Estimated by a model fitted to DFT

ML-HSE06 run on baddeleyite-type HfO₂, N_O–Naᵢ pair (remark: shallow levels aren't counted) finished: E(6+/5+) - E_VBM = 0.5 eV